Surrogate-model predictions

Compound & Theory & Remark & Ideal work of separation [J m-2] \\
\hline
P2$_1$/m Nb$_2$Se$_3$(10$\bar{1}$)/Fm$\bar{3}$m potassium hydride (110) interface & ML-r2SCAN+rVV10 & this method failed a lab check: work of separation & 0.38 \\